Machine-learning estimates for materials that may not exist:

amorphous As oxynitride with 40% N was studied in ML-HSE (remark: a learned potential made the glass), where its estimated band gap including tail states equals 3.12 eV. orthorhombic SrGdAgTe3 (space group Cmcm) was studied in ML-r²SCAN, where its shear elastic modulus equals 15.9 GPa. 2L-PdAsSe was studied in ML-r2SCAN+rVV10 (remark: this method failed a lab check), where its work of separation W_sep equals 0.461 J m-2. Within ML-r²SCAN, rhombohedral Tl3Ru4O12 (space group R-3m) is found to have a K_0 of 161 GPa.